Estimates, from a fitted model

Columns: ML-estimated thermal conductivity k [W m⁻¹ K⁻¹]; ML-estimated enthalpy of formation [eV/atom]; ML-estimated linear thermal expansion coefficient [10⁻⁶/K]; ML-estimated Debye temperature θ_D [kelvins]; ML-estimated volume per atom [Å³/atom]
TlAlS2: 1.05, -1.0, 12, 200, 24.1
LiMgPSe$_{4}$: 1.65, -0.8, 16, 228, 23.8
Sr3Zr2O7: 2.60, -3.6, 9, 521, 14.65
triclinic V$_{6}$Co$_{7}$H$_{4}$O$_{24}$ (P-1): 2.57, -1.9, 10, 441, 11.06
BaMgSiO$_{4}$: 2.15, -3.3, 11, 429, 14.16
SiSb2S4: 1.15, -0.44, 16, 217, 24.5
TeSi3: 6.6, -0.07, 9, 282, 22.9
Li2RbP3H2S10: 1.24, -0.65, 26, 215, 22.1